Properties predicted by machine learning (not first-principles results)

ML-r2SCAN+rVV10 gives CsLi$_2$ScTl$_4$Cl$_{12}$ [R$\bar{3}$, no. 148] an effective mass of electrons of 4.7 m0. ML-r2SCAN+rVV10 gives CuRe2O8 [P-1] an effective mass of electrons of 20.9 m0. ML-r2SCAN+rVV10 predicts that rubidium manganese tin sulfide (Rb$_2$MnSnS$_4$) [Fddd, no. 70] has an effective mass of electrons of 0.98 m0. ML-r2SCAN+U+rVV10 gives (H3O)Fe(PF6)2F [Pnma] an effective mass of electrons of 24.3 m0. ML-DFT-r2SCAN gives CaHgSi$_2$O$_7$ [P$\bar{1}$, no. 2] an effective mass of electrons of 3.4 m0. ML-r2SCAN+rVV10 predicts that C$_6$H$_4$Nb$_2$O [P2$_1$/c, no. 14] has an effective mass of electrons of 3.0 m0. ML-DFT-r2SCAN gives Ga$_9$Si$_2$O$_{16}$(BO$_3$) [Cm, no. 8] an effective mass of electrons of 0.39 m0. ML-r2SCAN+U predicts that K$_2$Co(SO$_4$)$_2$·2H$_2$O [P$\bar{1}$, no. 2] has an effective mass of electrons of 45 m0.